Rough figures, taken from calculations and perturbed at random

monoclinic HfO2, substitutional W on the Hf site adjacent to the V_Hf defect by approximate HSE06 (remark: W_Hf–v_Hf(+2) can rearrange into a lower defect; the host may rearrange around W_Hf–v_Hf(+2); a lower state of W_Hf–v_Hf(+2) may be missing; the host may rearrange around W_Hf–v_Hf(+1); W_Hf–v_Hf can rearrange into a lower defect) => transition level below conduction band (+2/+1) 5.27 eV
α-Al2O3, complex of Mg substituting for Al and N substituting for O by approximate HSE06 => E_C − ε(0/-1) 5.8 eV
2H-MoS2, nearest-neighbor pair of a V_S vacancy and Ti at a Mo site by approximate HSE06 => transition level below conduction band (-1/-2) 0.9 eV
4H-SiC, nearest-neighbour configuration of N occupying one C site and the V_C defect by approximate HSE06 => 0/-1 thermodynamic level below the CBM 1.25 eV
wurtzite GaN, As atom occupying a N site next to F at a N site by approximate HSE06 => +2/0 thermodynamic level below the CBM 1.53 eV
bixbyite In2O3 (Ia-3), Si on In's site next to interstitial O by approximate HSE06 => depth of the +3/+2 level below the CBM 2.14 eV
diamond cubic Si (Fd-3m), nearest-neighbor pair of substitutional nitrogen on the silicon sublattice and substitutional gold on the silicon sublattice by approximate HSE06 => E_C − ε(0/-1) 0.76 eV
hexagonal La2O3, nearest-neighbor pair of a N_O substitution and substitutional hafnium on the lanthanum sublattice by approximate HSE06 (remark: a level of Hf_La–N_O(-1) may be missing) => 0/-1 level below the conduction band minimum 0.46 eV
rutile GeO2, Si substituting for Ge paired with a single N atom replacing O at nearest-neighbour distance by approximate HSE06 (remark: N_O–Si_Ge(+5) may not be converged; N_O–Si_Ge(+4) has rearranged away from the named sites) => energy of the +5/+4 transition below the conduction band bottom 3.41 eV
Hf0.5Zr0.5O2 in hafnia's polar orthorhombic form, with Hf and Zr in alternate (001) planes, substitutional Y on the Hf site and Y on the Hf sublattice on neighbouring sites by approximate HSE06 => ε(0/-2) measured down from the conduction band edge 4.82 eV
cubic diamond (C), complex of a B_C substitution and Mg at a C site by approximate HSE06 => ε(+1/0) measured down from the conduction band edge 4.14 eV
cubic Sc2O3 (Ia-3), vacancy on the O sublattice in the first coordination shell of the F-on-O substitution by approximate HSE06 => -1/-3 level below the conduction band minimum -0.17 eV
monoclinic ZrO2 (P21/c), Mg substituting for Zr and Si on the Zr sublattice on neighbouring sites by approximate HSE06 (remark: the host may rearrange around Mg_Zr–Si_Zr(+1); a lower state of Mg_Zr–Si_Zr(+1) may be missing; the host may rearrange around Mg_Zr–Si_Zr(0)) => transition level below conduction band (+1/0) 4.51 eV
zinc-blende SiGe (F-43m), missing Si atom, an ordered alloy by approximate HSE06 => transition level below conduction band (-2/-3) -0.35 eV
wurtzite AlN, C-on-N substitution as a nearest neighbour of a single H interstitial by approximate HSE06 => 0/-2 transition level relative to the CBM (downward) 1.12 eV